Surrogate-model predictions

Crystal  Functional  Work of separation [J/m²]
face-centered cubic Pb(110)/α-Ga(100) stack  ML-r2SCAN+rVV10  1.04